Machine-learning estimates, not calculations

* Fd-3m C(110) on P42/nmc HfO2(001): estimated r2SCAN+rVV10 work of separation 2.2 J/m²
* Fm-3m gold(110) on Amm2 barium titanate (100): estimated r2SCAN+rVV10 (remark: this method failed a lab check: work of separation) work of separation 1.1 J/m²
* Im-3m tungsten(110) on P42/mnm germanium dioxide (100): estimated r2SCAN+rVV10 (remark: this method failed a lab check: work of separation) work of separation 3 J/m²
* P-62m Pd2Ge(11-21) on Pnna tin tungstate (010): estimated r2SCAN+rVV10 (remark: this method failed a lab check: work of separation) work of separation 1 J/m²
* Pnma strontium hafnate (101) on Ibam silicon diselenide (010): estimated r2SCAN+rVV10 work of separation 0.4 J/m²
* Pm-3m SrHg(100) on I-42d ZnSnAs2(100): estimated r2SCAN+rVV10 (remark: this method failed a lab check: work of separation) work of separation 1.7 J/m²
* Pbam calcium orthostannate (101) on P42/mnm manganese(II) fluoride (100): estimated r2SCAN+rVV10 work of separation 1 J/m²
* C2/m Ni3Sn4(001) on Pnma antimony selenide (100): estimated r2SCAN+rVV10 (remark: this method failed a lab check: work of separation) work of separation 0.7 J/m²
* Fd-3m Si(111) on F-43m AlP(111)A: estimated r2SCAN+rVV10 work of separation 1.8 J/m²
* P21/c Pt5Se4(001) on Pnma antimony selenide (100): estimated r2SCAN+rVV10 (remark: this method failed a lab check: work of separation) work of separation 0.5 J/m²
* Fd-3m Ti2C(110) on Fm-3m ScSb(100): estimated r2SCAN+rVV10 work of separation 2.1 J/m²
* Pmmn Cu3Sn(100) on P63mc molybdenum mononitride (11-20): estimated r2SCAN+rVV10 work of separation 2.8 J/m²
* I4/mmm molybdenum disilicide (110) on Pa-3 ruthenium ditelluride (111): estimated r2SCAN+rVV10 (remark: this method failed a lab check: work of separation) work of separation 1.8 J/m²
* P6/mmm NdGa2(10-11) on Pnma AlO2H(100): estimated r2SCAN+rVV10 (remark: this method failed a lab check: work of separation) work of separation 0.7 J/m²
* Fm-3m hafnium nitride (100) on F-43m TiPtSn(110): estimated r2SCAN+rVV10 (remark: this method failed a lab check: work of separation) work of separation 2.4 J/m²
* I4/mmm Y2BiO2(103) on P4/nmm zirconium silicon sulfide (001): estimated r2SCAN+rVV10 work of separation 0.8 J/m²
* P-6m2 tantalum nitride (11-20) on I4/mmm NbGa3(101): estimated r2SCAN+rVV10 work of separation 3.3 J/m²
* CuAu(101) on OsO2(110) (rutile structure): estimated r2SCAN+rVV10 (remark: this method has passed no lab check, and failed one on pairs that react) work of separation 1.6 J/m²
* Fd-3m LuIr2(110) on F-43m indium arsenide (110): estimated r2SCAN+rVV10 (remark: this method failed a lab check: work of separation) work of separation 2.5 J/m²
* Im-3m niobium(110) on Fm-3m dysprosium dihydride (110): estimated r2SCAN+rVV10 work of separation 2.2 J/m²
* P63/mmc hafnium(0001) on Pm-3m YZn(110): estimated r2SCAN+rVV10 work of separation 2.9 J/m²
* I4/mmm In(101) on P3121 AlPO4(0001): estimated r2SCAN+rVV10 (remark: this method failed a lab check: work of separation) work of separation 0.9 J/m²
* Fm-3m mercuric fluoride (111) on Fm-3m rubidium chloride (100): estimated r2SCAN+rVV10 work of separation 0.4 J/m²
* Fm-3m CoSi2(111) on P-6m2 GaSe(0001): estimated r2SCAN+rVV10 (remark: this method failed a lab check: work of separation) work of separation 0.4 J/m²
* Cmcm nickel monoboride (010) on Pm-3m SrHg(100): estimated r2SCAN+rVV10 work of separation 2.1 J/m²
* P42/mnm SnO2(100) on R-3 MgTiO3(10-14): estimated r2SCAN+rVV10 work of separation 1 J/m²
* Pnma barium bromide (001) on Fddd RuAl2(001): estimated r2SCAN+rVV10 work of separation 0.6 J/m²
* C2/m tantalum ditelluride (20-1) on R-3c lanthanum aluminate (0001): estimated r2SCAN+rVV10 (remark: this method failed a lab check: work of separation) work of separation 0.4 J/m²
* Pm-3m BaNbO3(100) on Fd-3m zinc aluminate (100): estimated r2SCAN+rVV10 (remark: this method failed a lab check: work of separation) work of separation 2.7 J/m²
* Fm-3m PtIn2(111) on I-42m V3S(110): estimated r2SCAN+rVV10 work of separation 1.9 J/m²
* P4/mmm BaNb4O6(001) on I4/mmm molybdenum disilicide (001): estimated r2SCAN+rVV10 work of separation 1.5 J/m²
* Pnma nickel monosilicide (011) on Fm-3m terbium nitride (100): estimated r2SCAN+rVV10 (remark: this method failed a lab check: work of separation) work of separation 2.2 J/m²